Approximate values: calculated results with some random noise added.

Q: What is the approximate r2SCAN+rVV10 with HSE06 band edges hole barrier from the lower sheet into the upper for AlOCl/TeO2 bilayer (remark: this method failed a lab check: barrier for holes)? A: 2.1 eV.
The approximate r2SCAN+rVV10 with HSE06 band edges functional places the hole barrier from the lower sheet into the upper for HfNCl/TeO2 bilayer (remark: this method failed a lab check: barrier for holes) at about 1.4 eV.
At the approximate r2SCAN+rVV10 with HSE06 band edges level, the hole barrier from the lower sheet into the upper for WSTe on PtSTe (remark: this method failed a lab check: barrier for holes) is about -0.3 eV.
Approximate r2SCAN+rVV10 with HSE06 band edges puts the hole barrier from the lower sheet into the upper for In2Se3-oct/HfS3 bilayer (remark: this method failed a lab check: barrier for holes) at 0.4 eV.
For the hole barrier from the lower sheet into the upper for BiOCl/HfSe3 bilayer (remark: this method failed a lab check: barrier for holes), the approximate r2SCAN+rVV10 with HSE06 band edges value is 2.8 eV.
The approximate r2SCAN+rVV10 with HSE06 band edges number for the hole barrier from the lower sheet into the upper of Sb2Te2Se/PtS2 bilayer (remark: this method failed a lab check: barrier for holes) is about -1.8 eV.
Going by approximate r2SCAN+rVV10 with HSE06 band edges, the hole barrier from the lower sheet into the upper for InSe/GaSe bilayer (remark: this method failed a lab check: barrier for holes) should be about 0.01 eV.
Q: What is the approximate r2SCAN+rVV10 with HSE06 band edges hole barrier from the lower sheet into the upper for GaTe/HfSSe bilayer (remark: this method failed a lab check: barrier for holes)? A: about -0.70 eV.
Note on PtSeTe/SnS2 bilayer (remark: unreliable, as it has next to no gap; this method failed a lab check: barrier for holes): hole barrier from the lower sheet into the upper with approximate r2SCAN+rVV10 with HSE06 band edges is about -2.3 eV.
If approximate r2SCAN+rVV10 with HSE06 band edges is used for BiOI/HfNI bilayer (remark: unreliable, as it has next to no gap; this method failed a lab check: barrier for holes), the resulting hole barrier from the lower sheet into the upper is 1.9 eV.
